Rough figures, taken from calculations and perturbed at random.

Estimated complex binding energy for neutral defects (positive means attraction) for Cl on O's site next to N on O's site in β-Ga2O3 (C2/m) (approximate HSE06): about 3.16 eV.
For K migration by the interstitial mechanism in HfSiO4 (I41/amd, zircon-type, charge +1), approximate r2SCAN gives the upper limit of the migration energy for three-dimensional diffusion as about 2.05 eV.
Density functional theory with approximate r2SCAN puts the ideal work of separation with unrelaxed surfaces for CaGa on amorphous SiO2 (remark: a learned potential made the glass) at about 2.66 J m-2.
The approximate r2SCAN prediction for the ideal work of separation with unrelaxed surfaces of largely disordered Be3Ni on amorphous ZrO2 with 4.5 O/nm² between them (remark: a learned potential made the glass) is about 3.9 J m-2.
For diffusion of interstitial H in ZrHfO4 (#7, ordered ferroelectric, 1+ charge state), approximate r2SCAN gives the upper limit of the migration energy for three-dimensional diffusion as about 1.2 eV.
